Calculated results with some random noise added

Formula	Space group	System	Functional	Remark	Triple donor level (+3/+2) above E$_{v}$ [eV]
monoclinic HfO$_{2}$	P2$_{1}$/c, no. 14	pair made of yttrium on the hafnium site and nitrogen on the oxygen site	approximate HSE06	the host may rearrange around N_O–Y_Hf(+2)	0.92